Learned estimates of DFT results (not first-principles results)

* Y6Co2Ru [Immm]: ML-r2SCAN formation energy -0.13 eV/atom